Estimates for ideal, clean interfaces

According to estimated r2SCAN+rVV10, the tetragonal MoO<sub>2</sub> (001)/SiO<sub>2</sub> (001) [P4<sub>1</sub>2<sub>1</sub>2] interface (remark: this method failed a lab check: work of separation) has an ideal work of separation of 3.44 J m-2.
According to estimated r2SCAN+rVV10, the cubic NiSi<sub>2</sub> (110)/cubic YPtSb (110) interface (remark: this method failed a lab check: work of separation) has an ideal work of separation of 1.91 J m-2.
According to estimated r2SCAN+rVV10, R-3m Pt3Te4(0001) on Im-3m V(100) has an ideal work of separation of 2.17 J m-2.
According to estimated r2SCAN+rVV10, the hexagonal Co (0001)/hexagonal MoP (0001) interface has an ideal work of separation of 4.87 J m-2.
At the estimated r2SCAN+rVV10 level, the cubic SrPd<sub>2</sub> (110)/cubic ZrMo<sub>2</sub> (110) interface shows an ideal work of separation of 4.04 J m-2.
According to estimated r2SCAN+rVV10, the trigonal IrGe<sub>4</sub> (10-10)/monoclinic HfTe<sub>3</sub> (001) interface has an ideal work of separation of 0.92 J m-2.
According to estimated r2SCAN+rVV10, the hexagonal La (0001)/hexagonal BaAg<sub>5</sub> (10-10) interface has an ideal work of separation of 2.12 J m-2.
According to estimated r2SCAN+rVV10, the hexagonal Tc (0001)/hexagonal HfB<sub>2</sub> (0001) interface has an ideal work of separation of 5.49 J m-2.
According to estimated r2SCAN+rVV10, the tetragonal TeO<sub>2</sub> (101)/rhombohedral YOF (0001) interface has an ideal work of separation of 0.36 J m-2.
According to estimated r2SCAN+rVV10, Re (0001) on top of YPO<sub>4</sub> (100) (remark: this method failed a lab check: a work of adhesion's change between two substrates) has an ideal work of separation of 0.87 J m-2.
At the estimated r2SCAN+rVV10 level, the hexagonal ZrTe (10-11)/hexagonal Zr<sub>2</sub>InN (10-10) interface shows an ideal work of separation of 1.34 J m-2.
At the estimated r2SCAN+rVV10 level, the tetragonal ZnSnP<sub>2</sub> (110)/monoclinic Ga<sub>2</sub>Se<sub>3</sub> (010) interface shows an ideal work of separation of 1.41 J m-2.
At the estimated r2SCAN+rVV10 level, the hexagonal Ti<sub>3</sub>AlC<sub>2</sub> (0001)/rhombohedral B<sub>6</sub>P (0001) interface (remark: this method failed a lab check: work of separation) shows an ideal work of separation of 5.77 J m-2.
At the estimated r2SCAN+rVV10 level, a R-3 BaSnF6 (11-20)/Fddd RuGa2 (010) junction shows an ideal work of separation of 0.41 J m-2.
According to estimated r2SCAN+rVV10, the cubic TiN (100)/hexagonal HfB<sub>2</sub> (10-11) interface has an ideal work of separation of 2 J m-2.
According to estimated r2SCAN+rVV10, the rhombohedral InBO<sub>3</sub> (10-11)/tetragonal Ag<sub>4</sub>SiO<sub>4</sub> (110) interface has an ideal work of separation of 1.36 J m-2.
At the estimated r2SCAN+rVV10 level, the tetragonal MnPd (001)/cubic GeTe (100) interface (remark: this method failed a lab check: work of separation) shows an ideal work of separation of 2.42 J m-2.
At the estimated r2SCAN+rVV10 level, the hexagonal Ti<sub>3</sub>Se<sub>4</sub> (11-20)/cubic PaN (100) interface shows an ideal work of separation of 1.3 J m-2.
At the estimated r2SCAN+rVV10 level, the cubic Yb (100)/hexagonal Ru (10-10) interface shows an ideal work of separation of 3.09 J m-2.
At the estimated r2SCAN+rVV10 level, the hexagonal Ti<sub>2</sub>AlC (0001)/cubic Xe (100) interface (remark: this method failed a lab check: work of separation) shows an ideal work of separation of 0.18 J m-2.
According to estimated r2SCAN+rVV10, the tetragonal CdZnTe<sub>2</sub> (100) [zincblende (110)]/cubic CaF<sub>2</sub> (110) interface has an ideal work of separation of 0.26 J m-2.
At the estimated r2SCAN+rVV10 level, the cubic PbS (100)/cubic SrF<sub>2</sub> (110) interface shows an ideal work of separation of 0.39 J m-2.
At the estimated r2SCAN+rVV10 level, Pnma LaYO3(110) on Pm-3m CsAu(110) shows an ideal work of separation of 0.72 J m-2.
At the estimated r2SCAN+rVV10 level, the tetragonal NbAs (103)/orthorhombic Cr<sub>3</sub>C (011) interface shows an ideal work of separation of 3.54 J m-2.